Machine-learning estimates, not calculations

At the estimated r2SCAN+rVV10 level, Fd-3m NdMg2(111) on Pmmn CuTe(001) shows a work of separation of 1.7 J/m². According to estimated r2SCAN+rVV10, rhombohedral ZnPdF6 (0001) on rhombohedral NiTiO3 (0001) has a work of separation of 2.25 J/m². According to estimated r2SCAN+rVV10, tetragonal V3B2 (201) on cubic Li3Sb (110) (remark: this method failed a lab check: work of separation) has a work of separation of 1.96 J/m². According to estimated r2SCAN+rVV10, cubic Co2MnSi (110) on cubic PtSn2 (111) has a work of separation of 2.06 J/m². At the estimated r2SCAN+rVV10 level, cubic LiTl (110) on orthorhombic Ba2ZnAs2 (010) (remark: this method failed a lab check: work of separation) shows a work of separation of 0.65 J/m². According to estimated r2SCAN+rVV10, Ta (110) deposited on α-silicon nitride-type Si3N4 (10−10) (remark: this method failed its lab check) has a work of separation of 3.42 J/m². At the estimated r2SCAN+rVV10 level, hexagonal SrAg5 (10-10) on hexagonal V2AlC (10-10) shows a work of separation of 1.48 J/m². According to estimated r2SCAN+rVV10, hexagonal Ru (10-10) on hexagonal Mg (10-10) has a work of separation of 3.41 J/m². According to estimated r2SCAN+rVV10, hexagonal ZrB2 (10-11) on cubic NdPt2 (110) has a work of separation of 3.36 J/m². At the estimated r2SCAN+rVV10 level, trigonal SrMg2As2 (0001) on cubic C (111) shows a work of separation of 1.92 J/m². According to estimated r2SCAN+rVV10, Ru (0001) deposited on Mo2B (101) (remark: this method has passed no lab check, and failed one on pairs that react) has a work of separation of 5.1 J/m². According to estimated r2SCAN+rVV10, cubic Co2FeAl (111) on orthorhombic YSi (111) has a work of separation of 3.48 J/m². At the estimated r2SCAN+rVV10 level, P-3m1 Sb2Te(0001) on C2/m Hf2Te(001) shows a work of separation of 0.65 J/m². According to estimated r2SCAN+rVV10, hexagonal YB2 (10-10) on hexagonal Zr5Al3C (10-11) has a work of separation of 4.64 J/m². At the estimated r2SCAN+rVV10 level, cubic RhSi (111) on cubic BaF2 (111) (remark: this method failed a lab check: work of separation) shows a work of separation of 0.55 J/m². According to estimated r2SCAN+rVV10, rhombohedral Ni3C (01-12) on monoclinic TaAs2 (20-1) has a work of separation of 3.23 J/m².